Rough figures, taken from calculations and perturbed at random

- α-quartz SiO2 [P3221], Hf on Si's site next to a vacancy of O: approximate hybrid DFT (HSE06) (remark: Hf_Si–v_O(+2) may not be converged) (2+/0) transition level below the conduction band 4.27 eV
- monoclinic HfO2 [P21/c], Mg on Hf's site next to Ta on Hf's site: approximate hybrid DFT (HSE06) (-/2-) double acceptor level below the conduction band 0.81 eV
- 2H-tungsten(IV) selenide, Cl<sub>Se</sub> center: approximate hybrid DFT (HSE06) (remark: at or just beyond a band edge in HSE06) (0/-) acceptor level below the conduction band 0.08 eV
- HfZrO4 [Pc], N on O's site next to Y on Hf's site, an ordered alloy: approximate hybrid DFT (HSE06) (0/2-) transition level below the conduction band 3.52 eV
- gallium mononitride (GaN), (C<sub>N</sub> + C<sub>N</sub>) complex: approximate hybrid DFT (HSE06) (2+/-) transition level below the conduction band 1.62 eV
- A-type lanthanum sesquioxide, (Hf<sub>La</sub> + Si<sub>La</sub>) complex: approximate hybrid DFT (HSE06) (remark: the host may rearrange around Hf_La–Si_La(0); Hf_La–Si_La(-2) has rearranged away from the named sites; the host may rearrange around Hf_La–Si_La(-2)) (0/2-) transition level below the conduction band 0.47 eV
- cubic Y2O3 [Ia-3], Zr on Y's site next to a vacancy of O: approximate hybrid DFT (HSE06) (-/2-) double acceptor level below the conduction band 0.08 eV
- germanium (Ge), (N<sub>Ge</sub> + V<sub>Ge</sub>) complex: approximate hybrid DFT (HSE06) (-/2-) double acceptor level below the conduction band 0.72 eV
- molybdenite (moly disulfide) [P6<sub>3</sub>/mmc], (C<sub>S</sub> + Ti<sub>Mo</sub>) complex: approximate hybrid DFT (HSE06) (-/2-) double acceptor level below the conduction band 0.18 eV
- elemental silicon (Si), (In<sub>Si</sub> + O<sub>i</sub>) complex: approximate hybrid DFT (HSE06) (+/0) donor level below the conduction band 0.95 eV
- bixbyite diindium trioxide [Ia-3], (V<sub>In</sub> + V<sub>O</sub>) complex: approximate hybrid DFT (HSE06) (remark: the host may rearrange around v_In–v_O(+3); the host may rearrange around v_In–v_O(+2)) (3+/2+) triple donor level below the conduction band 2.2 eV
- InGaZnO4 [P2/m], Si on Ga's site next to a vacancy of Zn, an ordered alloy: approximate hybrid DFT (HSE06) (remark: the host may rearrange around Si_Ga–v_Zn(+2); a lower state of Si_Ga–v_Zn(+2) may be missing) (2+/-) transition level below the conduction band 2.15 eV
- α-Al2O3 [R-3c], C on O's site next to Cl on O's site: approximate hybrid DFT (HSE06) (remark: C_O–Cl_O(+5) may not be converged; C_O–Cl_O(+4) may not be converged; the host may rearrange around C_O–Cl_O(+4); the host may rearrange around C_O–Cl_O(+5)) (5+/4+) transition level below the conduction band 6.88 eV
- 4H-SiC [P63mc], Sc on Si's site next to vanadium (V, which isn't a vacancy) on Si's site: approximate hybrid DFT (HSE06) (0/-) acceptor level below the conduction band 2.08 eV